Estimated by a model fitted to DFT

| crystal | theory | remark | result |
|---|---|---|---|
| cubic Ir₃Ge₇(100) on top of cation-ordered rock-salt Li₃NbO₄(100) | ML-predicted r²SCAN+rVV10 | this method failed a lab check: work of separation | separation work 0.78 J/m^2 |
| orthorhombic YGe(010) on top of hexagonal NbB₂(101̄1) | ML-predicted r²SCAN+rVV10 | - | separation work 2.69 J/m^2 |
| cubic PdCu₃(110) on top of orthorhombic Sr₂SnS₄(010) | ML-predicted r²SCAN+rVV10 | this method failed a lab check: work of separation | separation work 1.33 J/m^2 |
| tetragonal Zr₅Te₄(110) on top of monoclinic Nb₂O₅(001) | ML-predicted r²SCAN+rVV10 | this method failed a lab check: work of separation | separation work 0.88 J/m^2 |
| Pt(001)/Ni₂B(112) (CuAl2 structure) | ML-predicted r²SCAN+rVV10 | this method has passed no lab check, and failed one on pairs that react | ideal work of separation (W_sep) 4.27 J/m^2 |
| bcc Nb(111) on top of orthorhombic CrB(111) | ML-predicted r²SCAN+rVV10 | - | separation work 4.52 J/m^2 |
| B2 TbMg(100) on top of cubic ScPdSb(110) | ML-predicted r²SCAN+rVV10 | this method failed a lab check: work of separation | separation work 2.37 J/m^2 |
| Mg(0001) on PtCoO2(01−12) (delafossite structure) | ML-predicted r²SCAN+rVV10 | this method has passed no lab check, and failed one on pairs that react | ideal work of separation (W_sep) 2.65 J/m^2 |
| Pm-3m PrB6(111) on P4/mmm BaNb7O9(001) | ML-predicted r²SCAN+rVV10 | - | separation work 1.04 J/m^2 |
| cubic LaPd₃(111) on top of orthorhombic Ir₂Si(001) | ML-predicted r²SCAN+rVV10 | - | separation work 3.23 J/m^2 |
| fluorite-type DyH₂(111) on top of tetragonal Cu₂HgSiTe₄(103) | ML-predicted r²SCAN+rVV10 | this method failed a lab check: work of separation | separation work 1.23 J/m^2 |
| P6/mmm LaGa2(0001) on Pbcn Rh2O3(010) | ML-predicted r²SCAN+rVV10 | this method failed a lab check: work of separation | separation work 4.21 J/m^2 |
| Pnma La2TiO5(001) on F-43m ZnSe(110) | ML-predicted r²SCAN+rVV10 | - | separation work 1.21 J/m^2 |
| monoclinic V₂O₅(001) on top of rhombohedral Ba₂BiSbO₆(101̄1) | ML-predicted r²SCAN+rVV10 | - | separation work 0.57 J/m^2 |
| α-Al(111) on top of hexagonal CdSe(101̄0) | ML-predicted r²SCAN+rVV10 | this method failed a lab check: work of separation | separation work 0.7 J/m^2 |
| cubic V₃Si(110) on top of trigonal Ti₂O(101̄0) | ML-predicted r²SCAN+rVV10 | - | separation work 4.89 J/m^2 |
| SiO₂(001) [P4₁2₁2] on top of HfO₂(001) [Pbca] | ML-predicted r²SCAN+rVV10 | - | separation work 3.1 J/m^2 |
| Tl(0001)/Si-ended V₃Si(111) (A15 structure) | ML-predicted r²SCAN+rVV10 | this method has passed no lab check, and failed one on pairs that react | ideal work of separation (W_sep) 1.78 J/m^2 |
| orthorhombic Nb₅B₆(010) on top of cubic HfPdSn(100) | ML-predicted r²SCAN+rVV10 | this method failed a lab check: work of separation | separation work 3.34 J/m^2 |
| cubic AlAs(110) on top of tetragonal ZnSnP₂(101) | ML-predicted r²SCAN+rVV10 | - | separation work 1.06 J/m^2 |
| cubic TiC(100) on top of L21 Co₂MnSn(110) | ML-predicted r²SCAN+rVV10 | - | separation work 2.89 J/m^2 |
| Au(111)/HfGeO₄(112) (scheelite structure) | ML-predicted r²SCAN+rVV10 | this method failed a lab check: a work of adhesion's change between two substrates | ideal work of separation (W_sep) 0.88 J/m^2 |
| tetragonal MoO₂(001) on top of cubic CsPbF₃(100) | ML-predicted r²SCAN+rVV10 | this method failed a lab check: work of separation | separation work 1.27 J/m^2 |
| D8m V₅Si₃(101) on top of rhombohedral Ni₃Se₂(112̄0) | ML-predicted r²SCAN+rVV10 | - | separation work 4.24 J/m^2 |